Neural-network predictions for known or invented materials:

Task: estimate the ML-r²SCAN result for orthorhombic RbHSO$_{4}$ (rubidium bisulfate) (Cmc2$_{1}$, No. 36) (remark: without LO-TO splitting).
Answer: maximum zone-center phonon frequency (no LO-TO splitting) 2977 cm-1

Task: estimate the ML-r2SCAN+rVV10 with HSE06 band edges result for a trigonal Mg$_{3}$Sb$_{2}$ (10$\bar{1}$1)/orthorhombic BiInO$_{3}$ (010) heterostructure.
Answer: hole barrier from Mg$_{3}$Sb$_{2}$ into BiInO$_{3}$ 2.64 eV